Estimates, from a fitted model

# ML-estimated refractive index
CaB4O7 1.70
Nb0.4As0.6BO4 1.79
Cd2ZnSb2 4.25
CaZn(CN2)2 1.82
I-43d In4Si3S12 2.35
OPrSbSe2 3.15
Sr2CuSi2O7 1.70
NaCl0.05Br0.95 1.64
Rb2SnF6 1.42
FeCl2O6 1.75
LiZrCuF7 1.47
Sr3SiO4H2 1.81
Tutton salt K2NiSe2O14H12 1.52
Ti2HgCO7 2.10
Cd0.0592Zn0.9268Te0.755Sb0.259 3.01
Li2MgF4 1.36